Machine-learning estimates, not calculations

* Ge, Au on interstitial sites carrying total charge +1, diamond-cubic: surrogate HSE06 migration barrier 0.17 eV
* 4H-SiC (P63mc), Re on C's site next to a vacancy of Si: ML-estimated HSE06 pair binding energy (Re_C(+1) + v_Si(-1) → Re_C–v_Si(0)) 5.83 eV
* monoclinic HfO2 (P21/c), C on O's site next to P on Hf's site: ML-HSE06 (remark: shallow levels aren't counted) transition level above valence band (+7/+5) 1.37 eV
* TaN, vacancy-mediated S_Ta (V_Ta partner), WC-type: ML-estimated r2SCAN hopping barrier for long-range diffusion 3.38 eV